Machine-learning estimates, not calculations

Task: estimate the ML-predicted r2SCAN+rVV10 result for an Al(111)/Sr-ended SrHfO$_{3}$(010) (orthorhombic perovskite structure) stack (remark: this method failed a lab check: a work of adhesion's change between two substrates).
Answer: work of separation (WoS) 1.1 J m-2